Estimates for ideal, clean interfaces

When P63/mmc Hf3Al3C5(0001) on Fm-3m Al(100) is calculated with surrogate r²SCAN+rVV10, the work of separation per unit area is 2.33 J/m^2. When a Cd (10-11) [P6$_3$/mmc]/PdHg (111) [P4/mmm] junction is calculated with surrogate r²SCAN+rVV10, the work of separation per unit area is 2.41 J/m^2. When a film of TiAl (101) on scheelite-structured LiYF$_4$ (101) is calculated with surrogate r²SCAN+rVV10 (remark: this method failed a lab check: a work of adhesion's change between two substrates), the interface separation energy is 0.7 J/m^2. We ran surrogate r²SCAN+rVV10 on a film of Cu$_3$Au (111) on FeSi-structured RhSi (001) (remark: this method has passed no lab check, and failed one on pairs that react) and found that its interface separation energy is 2.71 J/m^2. We ran surrogate r²SCAN+rVV10 on a Cu (100) [Fm-3m]/YH$_2$ (111) [Fm-3m] junction and found that its work of separation per unit area is 1.98 J/m^2. We ran surrogate r²SCAN+rVV10 on a ZrH$_2$ (101) [I4/mmm]/TaRu (101) [P4/mmm] junction and found that its work of separation per unit area is 3.29 J/m^2. We ran surrogate r²SCAN+rVV10 on a Ta$_2$C (0001) [P-3m1]/Pb (100) [Fm-3m] junction and found that its work of separation per unit area is 2.55 J/m^2. When P-3m1 Ta2C(01-11) on Cmcm CaPtO3(010) is calculated with surrogate r²SCAN+rVV10 (remark: this method failed a lab check: work of separation), the work of separation per unit area is 2.97 J/m^2. When a Li$_2$Se (110) [Fm-3m]/NdS$_2$ (100) [P2$_1$/c] junction is calculated with surrogate r²SCAN+rVV10, the work of separation per unit area is 0.71 J/m^2. When a PdGa (111) [P2$_1$3]/Hf$_2$N$_2$S (0001) [P-3m1] junction is calculated with surrogate r²SCAN+rVV10 (remark: this method failed a lab check: work of separation), the work of separation per unit area is 1.65 J/m^2. We ran surrogate r²SCAN+rVV10 on a TiSi$_2$ (111) [Fddd]/NbTe$_4$ (100) [P4/mcc] junction and found that its work of separation per unit area is 0.65 J/m^2. We ran surrogate r²SCAN+rVV10 on Pm-3m LaPb3(100) on Ibam Ba2ZnSb2(010) (remark: this method failed a lab check: work of separation) and found that its work of separation per unit area is 0.98 J/m^2. We ran surrogate r²SCAN+rVV10 on a LaSn$_3$ (110) [Pm-3m]/CaHCl (001) [P4/nmm] junction (remark: this method failed a lab check: work of separation) and found that its work of separation per unit area is 0.3 J/m^2. When a HfGe$_2$ (001) [Cmcm]/PdCu$_3$ (110) [Pm-3m] junction is calculated with surrogate r²SCAN+rVV10, the work of separation per unit area is 2.93 J/m^2. When a Ru (10-11) [P6$_3$/mmc]/YAlO$_3$ (001) [Pnma] junction is calculated with surrogate r²SCAN+rVV10 (remark: this method failed a lab check: work of separation), the work of separation per unit area is 1.67 J/m^2. We ran surrogate r²SCAN+rVV10 on a MoN (10-10) [P6$_3$mc]/Au (100) [Fm-3m] junction and found that its work of separation per unit area is 2.34 J/m^2.